Estimated by a model fitted to DFT

ML-predicted r2SCAN+rVV10 gives the interface between RuAl(110) and tugarinovite-structured MoO₂(1̄01) (remark: this method has passed no lab check, and failed one on pairs that react) a W_sep of 1.92 J m⁻².

ML-predicted r2SCAN+rVV10 gives Fd-3m TiW(110) [bcc (110)] on F-43m CdTe(100) (remark: this method failed a lab check: work of separation) a W_sep of 1.91 J m⁻².

ML-predicted r2SCAN+rVV10 gives Fm-3m Cu(100) on Pnma P2O5(100) (remark: this method failed a lab check: work of separation) a W_sep of 0.37 J m⁻².

ML-predicted r2SCAN+rVV10 predicts that TbZn(111) deposited on MgMoN₂(0001) (remark: this method failed a lab check: work of separation) has a W_sep of 2.94 J m⁻².

ML-predicted r2SCAN+rVV10 gives I41md NbP(001) on Im-3m Mo(100) a W_sep of 4.39 J m⁻².

ML-predicted r2SCAN+rVV10 gives Mo₃B₂(201) deposited on PrMg₂(110) a W_sep of 3.27 J m⁻².

ML-predicted r2SCAN+rVV10 gives HoRh(110) deposited on Zr(101̄0) a W_sep of 3.12 J m⁻².

ML-predicted r2SCAN+rVV10 predicts that the interface between V(110) and wolframite-structured ZnWO₄(010) (remark: this method failed a lab check: a work of adhesion's change between two substrates) has a W_sep of 2.7 J m⁻².

ML-predicted r2SCAN+rVV10 predicts that the interface between Pt(001) and BaO-ended cubic perovskite-structured BaSnO₃(001) (remark: this method failed a lab check: a work of adhesion's change between two substrates) has a W_sep of 1.2 J m⁻².

ML-predicted r2SCAN+rVV10 gives Be(0001) deposited on LaSb(100) a W_sep of 1.39 J m⁻².

ML-predicted r2SCAN+rVV10 predicts that Si₂N₂O(100) deposited on AlGaN₂(100) [wurtzite (11-20)] has a W_sep of 2.82 J m⁻².

ML-predicted r2SCAN+rVV10 predicts that Im-3m V(110) on I4/mmm Na4OI2(001) (remark: this method failed a lab check: work of separation) has a W_sep of 0.49 J m⁻².

ML-predicted r2SCAN+rVV10 gives SrHfO₃(001) deposited on RbTmO₂(0001) a W_sep of 0.28 J m⁻².

ML-predicted r2SCAN+rVV10 gives rhombohedral LaAlO₃(112̄0) deposited on CuInS₂(110) a W_sep of 1.26 J m⁻².

ML-predicted r2SCAN+rVV10 gives the interface between La(001) and GeO₂(101) (rutile type) (remark: this method failed a lab check: a work of adhesion's change between two substrates) a W_sep of 3.83 J m⁻².

ML-predicted r2SCAN+rVV10 predicts that NbTe₄(100) deposited on MgO(100) (remark: this method failed a lab check: work of separation) has a W_sep of 0.37 J m⁻².